formula  space group  method  result
gadolinium bismuth oxide GdBi3O6  Cm  ML-r²SCAN  high-frequency dielectric constant ε_∞ 5.58
CdCu2O2N2H6I2  P-1  ML-r²SCAN  electronic dielectric permittivity ε_el (r2SCAN meta-GGA) 4.23
Cs3Na3Cu4Au2O12  P-1  ML-HSE  high-frequency dielectric constant ε_∞ 3.59
calcium chromate  Pnma  ML-HSE  high-frequency dielectric constant ε_∞ 3.36